crystal  space group  system  theory  result
U2Al3InNi14 intermetallic  Pmm2  (010)-oriented surface  ML-RPBE  S adsorption energy (RPBE) -1.90 eV
Y2NiPtSi4 (yttrium nickel platinum silicide)  Amm2  (001)-oriented surface  an ML model of the study of adsorption in HSE06+D4 (starting from r²SCAN's structures)  energy change on nitrogen adsorption using the HSE06 hybrid functional with Grimme's D4 dispersion -1.33 eV